Estimated by a model fitted to DFT

formula, theory, remark, work of separation [J m⁻²]
tetragonal Si3Ge(110) [diamond structure (100)] covered by B1 LiH(100), estimated r²SCAN+rVV10, -, 0.8
Fm-3m BaO(100) on R-3m MgB9N(0001), estimated r²SCAN+rVV10, -, 0.9
orthorhombic Na2PtO2(011) covered by hexagonal BeO(10-10), estimated r²SCAN+rVV10, -, 0.7
I4/m Ti5Te4(110) on P4/nmm SrHCl(001), estimated r²SCAN+rVV10, this method failed a lab check: work of separation, 0.2
α-CaF2(110) covered by rhombohedral Bi2Te2S(0001), estimated r²SCAN+rVV10, -, 0.3
D0a Cu3Al(100) covered by cubic Co2MnSi(111), estimated r²SCAN+rVV10, -, 3.4
Fm-3m TiC(100) on Cmcm CaAg(010), estimated r²SCAN+rVV10, -, 1.6
Pm-3m VTc(100) on Cmcm ZrSi2(010), estimated r²SCAN+rVV10, -, 5
Pb(111)–MoN-terminated MoN(11−20) interface, estimated r²SCAN+rVV10, "this method has passed no lab check, and failed one on pairs that react", 1.7
trigonal CaZn2As2(0001) covered by tetragonal BaNb4O6(001), estimated r²SCAN+rVV10, this method failed a lab check: work of separation, 0.8
orthorhombic Ru5Si3(010) covered by hexagonal Mg(0001), estimated r²SCAN+rVV10, -, 2.8
cubic LiZn(100) covered by tetragonal InBi(001), estimated r²SCAN+rVV10, -, 0.9
P4/mmm NbRu(101) on Fm-3m Ag(100), estimated r²SCAN+rVV10, -, 2.8
foordite SnNb2O6(100) covered by orthorhombic SrCaGe(001), estimated r²SCAN+rVV10, -, 1.5
cubic NaCl(110) covered by cubic CoAl(100), estimated r²SCAN+rVV10, this method failed a lab check: work of separation, 1.1
orthorhombic SrGd2O4(001) covered by ferroelectric orthorhombic HfO2(110), estimated r²SCAN+rVV10, -, 1.8
polar orthorhombic ZrO2(110) covered by cubic AcH2(110), estimated r²SCAN+rVV10, this method failed a lab check: work of separation, 1.5
P-3m1 CaO2H2(0001) on Fm-3m SrF2(111), estimated r²SCAN+rVV10, -, 0.4
1:2 ordered perovskite Ba3MgNb2O9(11-20) covered by ReO3-type ScF3(110), estimated r²SCAN+rVV10, -, 1.9
tetragonal Hf2Ge(101) covered by hexagonal PtSn(10-11), estimated r²SCAN+rVV10, -, 3.3
C2/m TaSb2(20-1) on I4/mcm Mo5Si3(101), estimated r²SCAN+rVV10, -, 2.4
cubic PtSn2(110) covered by body-centered cubic W(110), estimated r²SCAN+rVV10, -, 3.4
hexagonal FeSn(20-21) covered by orthorhombic Ir2Si(001), estimated r²SCAN+rVV10, -, 2.7
orthorhombic Sb2Se3(100) covered by orthorhombic Sc2Te3(001), estimated r²SCAN+rVV10, -, 0.4
cubic Cu3TaSe4(100) covered by face-centered cubic Rh(110), estimated r²SCAN+rVV10, this method failed a lab check: work of separation, 1.9
tetragonal FePd(101) covered by hexagonal Co(0001), estimated r²SCAN+rVV10, -, 3.9
Pm-3m ErMg(100) on P4/mmm FePt(001), estimated r²SCAN+rVV10, -, 4
trigonal CaMg2As2(0001) covered by orthorhombic PtO2(010), estimated r²SCAN+rVV10, -, 1.8
Fm-3m Ag(100) on Pm-3m FeCo(110), estimated r²SCAN+rVV10, -, 2.8
antiferroelectric PbZrO3(001) covered by monoclinic HfTe3(001), estimated r²SCAN+rVV10, this method failed a lab check: work of separation, 0.5
body-centered cubic Mo(100) covered by orthorhombic Ag3Sn(100), estimated r²SCAN+rVV10, -, 3.2
trigonal BaMg2Bi2(0001) covered by Mn5Si3-type Y5Si3(0001), estimated r²SCAN+rVV10, this method failed a lab check: work of separation, 2.2